Machine-learning estimates, not calculations

[surrogate r2SCAN+rVV10] P6/mmm NdGa2(0001) on P4/mmm FePd(101): work of separation W_sep = 3.12 J m⁻²
[surrogate r2SCAN+rVV10] orthorhombic Ir2Si(001)/rhombohedral InF3(10-14) (remark: this method failed a lab check: work of separation): work of separation W_sep = 1.47 J m⁻²
[surrogate r2SCAN+rVV10] Na(110)/calcite-type MgCO3(10−14) interface (remark: this method failed a lab check: a work of adhesion's change between two substrates): work of separation W_sep = 0.52 J m⁻²
[surrogate r2SCAN+rVV10] Fm-3m BaTe(100) on I-42d CuBS2(101): work of separation W_sep = 0.94 J m⁻²
[surrogate r2SCAN+rVV10] tetragonal Fe2B(001)/orthorhombic NiGe(001): work of separation W_sep = 3.42 J m⁻²
[surrogate r2SCAN+rVV10] defect chalcopyrite ZnAl2Te4(100)/cubic TiNiSn(100): work of separation W_sep = 1.35 J m⁻²
[surrogate r2SCAN+rVV10] Ca(001)/C40-type VSi2(0001) interface (remark: this method has passed no lab check, and failed one on pairs that react): work of separation W_sep = 1.92 J m⁻²
[surrogate r2SCAN+rVV10] MoSi2-type OsAl2(001)/monoclinic MgV2O6(001): work of separation W_sep = 2.17 J m⁻²